# A fitted model's guesses for materials that may not exist (not simulated directly)

At the ML-r²SCAN level, the ScGe/Ga2AsSb(001) interface shows an interface energy of -0.01 J m⁻².

According to ML-r²SCAN, the TiZn2/Ge(110) interface has an interface energy of 0.59 J m⁻².

At the ML-r²SCAN level, the Er3Si5/GaN(10-10) interface shows an interface energy of 0.12 J m⁻².

At the ML-r²SCAN level, the YPb2/diamond(100) interface shows an interface energy of 3.80 J m⁻².

According to ML-r²SCAN, Zr3Co on SiGe(110) has an interface energy of -0.68 J m⁻².

At the ML-r²SCAN level, the Ir/AlSb(001) interface shows an interface energy of -0.26 J m⁻².

At the ML-r²SCAN level, Gd3Si5 on 3C-SiC(110) shows an interface energy of 2.04 J m⁻².

At the ML-r²SCAN level, the IrSn/BeTe(110) interface shows an interface energy of 0.89 J m⁻².